NaDyF4 (Fmm2), Na monovacancy (V_Na)
functional: ML-hybrid DFT (HSE06)
remark: further charges may be stable; 4f levels left out
transition level above valence band (0/-1): 1.32 eV

Ti3TeSe5 (P3m1)
functional: ML-r²SCAN+rVV10
bulk modulus: 34.8 GPa